At room temperature, ZnH8Br2O4 has an ML-estimated formation enthalpy of -1.1 eV/atom.
At room temperature, RbBCl4 has an ML-estimated formation enthalpy of -1.6 eV/atom.
At room temperature, SrSiS3 has an ML-estimated formation enthalpy of -1.5 eV/atom.